Estimated by a model fitted to DFT

When orthorhombic PbCl$_2$(001)/cubic MgS(100) is calculated with ML-estimated r2SCAN+rVV10, the W$_{sep}$ is 0.4 J/m2.
When Pnma Nb2C(100) on P2/c ScNbO4(010) is calculated with ML-estimated r2SCAN+rVV10 (remark: this method failed a lab check: work of separation), the W$_{sep}$ is 2.1 J/m2.
We ran ML-estimated r2SCAN+rVV10 on Fm-3m Pt(100) on P-3m1 Co2AlSi2(0001) and found that its W$_{sep}$ is 4.6 J/m2.
We ran ML-estimated r2SCAN+rVV10 on tetragonal Co$_2$B(110)/monoclinic Ir$_4$Si$_5$(001) and found that its W$_{sep}$ is 5.1 J/m2.
When tetragonal MnGa(001)/fcc Pt(110) is calculated with ML-estimated r2SCAN+rVV10, the W$_{sep}$ is 5.2 J/m2.
When I4/mmm Pt2Si(112) on Fm-3m GeTe(111) is calculated with ML-estimated r2SCAN+rVV10 (remark: this method failed a lab check: work of separation), the W$_{sep}$ is 1.3 J/m2.
When cubic MgAl$_2$O$_4$(100)/tetragonal AgLaOS(102) is calculated with ML-estimated r2SCAN+rVV10, the W$_{sep}$ is 1.7 J/m2.
When P63mc CdS(0001)B on R-3m TlBiS2(0001) is calculated with ML-estimated r2SCAN+rVV10, the W$_{sep}$ is 0.6 J/m2.